Estimates, from a fitted model

Summary
Ge2 Yb1
ML-estimated bulk modulus: 66 GPa
Summary
C1 Fe2 Ga1
ML-estimated bulk modulus: 240 GPa
Summary
Mo$_{0.97}$Fe$_{0.03}$
ML-estimated bulk modulus: 260 GPa
Summary
MgCd4Te5
ML-estimated bulk modulus: 43 GPa
Summary
V$_{0.6}$Zn$_{0.4}$ (Im$\bar{3}$m, #229)
ML-estimated bulk modulus: 180 GPa
Summary
In1 Li2 Pb1
ML-estimated bulk modulus: 38 GPa
Summary
Sn$_{0.34}$Ag$_{0.66}$
ML-estimated bulk modulus: 74 GPa
Summary
Ag1 Be2 Cd1 F7
ML-estimated bulk modulus: 74 GPa